Estimates for ideal, clean interfaces

When cubic TiIr3 (110) on top of orthorhombic Ti3B4 (001) is calculated with estimated r²SCAN+rVV10, the W_sep is 4.87 J/m². When TaN (11-20) (P-6m2) on top of tetragonal TiAlN2 (001) [rock salt (100)] is calculated with estimated r²SCAN+rVV10, the W_sep is 3.72 J/m². When Be (0001) deposited on Ta2C (01−12) is calculated with estimated r²SCAN+rVV10 (remark: this method has passed no lab check, and failed one on pairs that react), the W_sep is 3.46 J/m². We ran estimated r²SCAN+rVV10 on P4/mmm BaNb4O6(001) on P-4m2 AlInAs2(001) [zincblende (100)] (remark: this method failed a lab check: work of separation) and found that its W_sep is 1.17 J/m². We ran estimated r²SCAN+rVV10 on tetragonal VNi3 (112) on top of orthorhombic Ag3Sn (001) and found that its W_sep is 2.85 J/m². When Al3Sc (111) deposited on Ti-terminated Ti2SC (0001) is calculated with estimated r²SCAN+rVV10 (remark: this method has passed no lab check, and failed one on pairs that react), the W_sep is 3.49 J/m². We ran estimated r²SCAN+rVV10 on trigonal Ta2C (0001) on top of orthorhombic CsPbBr3 (010) (remark: this method failed a lab check: work of separation) and found that its W_sep is 1.59 J/m². When orthorhombic SrHfO3 (010) on top of monoclinic Ba2ZnO3 (001) is calculated with estimated r²SCAN+rVV10, the W_sep is 1.71 J/m². We ran estimated r²SCAN+rVV10 on hexagonal VB2 (10-11) on top of orthorhombic BiTi8O7 (010) and found that its W_sep is 2.51 J/m². We ran estimated r²SCAN+rVV10 on cubic GaN (110) on top of tetragonal PtS (101) and found that its W_sep is 1.12 J/m². When cubic RuAl (100) on top of cubic FeSi (110) is calculated with estimated r²SCAN+rVV10 (remark: this method failed a lab check: work of separation), the W_sep is 5.57 J/m². We ran estimated r²SCAN+rVV10 on NiAl (110) deposited on NbC (110) (remark: this method has passed no lab check, and failed one on pairs that react) and found that its W_sep is 3.33 J/m². When C15 ZrW2 (110) on top of orthorhombic ZnSiN2 (010) is calculated with estimated r²SCAN+rVV10 (remark: this method failed a lab check: work of separation), the W_sep is 3.14 J/m². We ran estimated r²SCAN+rVV10 on Fm-3m HfO2(111) on I4/mmm La2O2Te(101) and found that its W_sep is 0.72 J/m². We ran estimated r²SCAN+rVV10 on cubic BeSe (100) on top of tetragonal RbAlF4 (001) and found that its W_sep is 0.16 J/m². We ran estimated r²SCAN+rVV10 on Rh (001) deposited on LiYF4 (112) (remark: this method failed a lab check: a work of adhesion's change between two substrates) and found that its W_sep is 0.62 J/m². When I4/mmm K2MgH4(001) on R-3 La4Ti3O12(0001) is calculated with estimated r²SCAN+rVV10, the W_sep is 0.56 J/m². We ran estimated r²SCAN+rVV10 on tetragonal BaS3 (001) on top of rhombohedral BaSiF6 (10-10) and found that its W_sep is 0.47 J/m². When hexagonal PbI2 (0001) on top of orthorhombic SnS (100) is calculated with estimated r²SCAN+rVV10, the W_sep is 0.24 J/m². When hexagonal NdGa2 (0001) on top of orthorhombic BaSiN2 (010) is calculated with estimated r²SCAN+rVV10 (remark: this method failed a lab check: work of separation), the W_sep is 0.88 J/m². We ran estimated r²SCAN+rVV10 on P42/mnm TaO2(110) on Pnma Sr3SiO(010) (remark: this method failed a lab check: work of separation) and found that its W_sep is 2.12 J/m². When monoclinic Pd7Se2 (001) on top of rosiaite-type PbSb2O6 (10-12) is calculated with estimated r²SCAN+rVV10 (remark: this method failed a lab check: work of separation), the W_sep is 1.19 J/m². We ran estimated r²SCAN+rVV10 on trigonal Sc2C (0001) on top of rutile RuO2 (101) and found that its W_sep is 4.63 J/m². When P63/mmc Ti2AlC(0001) on P-62m SrP(10-10) is calculated with estimated r²SCAN+rVV10 (remark: this method failed a lab check: work of separation), the W_sep is 2.51 J/m².